ML estimates for materials that may not exist (not first-principles results)

Compound  Symmetry  Functional  Result
BaCaSi2  Pmc21  ML-r2SCAN  least unscreened plasma energy over polarisations 1.3 eV
Bi3SbSe6  R-3m  ML-r2SCAN+rVV10 shifted to the HSE06 gap  refractive index at 589 nm (across c) 5.9